* non-crystalline Te79Ga14B7: ML-r2SCAN+rVV10 (remark: a learned potential made the glass) formation energy per atom (E_form) -0.05 eV atom⁻¹
* CaFe4Sn6Ge2 in Immm: ML-r²SCAN formation energy per atom 0.01 eV atom⁻¹